Surrogate-model predictions for known or invented materials.

Crystal	Method	Remark	Separation work [J m-2]
LaSF(101)/Au(100) interface, lattice match 2	ML-r²SCAN+rVV10	this method failed a lab check	1.18